Machine-learning estimates, not calculations

F on O's site next to interstitial O in alpha-quartz SiO2 (space group P3221) was studied in ML-estimated HSE06, where its binding energy for neutral defects (energy released on pairing) equals 4.67 eV.
Within ML-predicted HSE06, a complex of a substitutional Al impurity at the Mo site and a substitutional C impurity at the S site (Al_Mo–C_S) in molybdenite (MoS₂) (space group #194) is found to have a binding energy for p-type limit, E_F = E_v (energy released on pairing) of 0.61 eV.
Within ML-predicted HSE06, a complex of a substitutional Hf impurity at the Ga site and a N monovacancy (Hf_Ga–V_N) in gallium nitride GaN is found to have a binding energy for Hf_Ga⁺¹ + V_N⁺¹ → (Hf_Ga-V_N)⁺² (energy released on pairing) of -0.57 eV.
Within surrogate HSE06, a complex of interstitial C and interstitial H (Cᵢ–Hᵢ) in ordered Hf₀.₅Zr₀.₅O₂ (space group #7) (ordered alloy phase) is found to have a binding energy for neutral defects (energy released on pairing) of 2.33 eV.
A complex of a substitutional C impurity at the Si site and a substitutional Y impurity at the Si site (C_Si–Y_Si) in β-Si₃N₄ was studied in ML-predicted HSE06, where its binding energy for E_F = E_v + E_g/2 (energy released on pairing) equals 0.95 eV.
Within ML-predicted HSE06, a complex of a substitutional Fe impurity at the Mg site and a substitutional Lu impurity at the Mg site (Fe_Mg–Lu_Mg) in magnesium oxide MgO is found to have a binding energy for p-type limit, E_F = E_v (energy released on pairing) of -0.88 eV.
P on Ti's site next to interstitial F in rutile TiO2 (space group P42/mnm) was studied in ML-estimated HSE06, where its binding energy for P_Ti⁻¹ + Fᵢ⁻¹ → (P_Ti-Fᵢ)⁻² (energy released on pairing) equals 0.2 eV.
A complex of a substitutional Ga impurity at the P site and a substitutional Se impurity at the P site (Ga_P–Se_P) in indium phosphide InP was studied in ML-estimated HSE06, where its binding energy for Ga_P⁺¹ + Se_P⁺¹ → (Ga_P-Se_P)⁺² (energy released on pairing) equals -0.09 eV.